compound; theory; n-type barrier height [eV]
W(110)/Sr2TiO4(001) (K2NiF4 type); ML-r2SCAN+rVV10 with HSE06 band edges; -0.2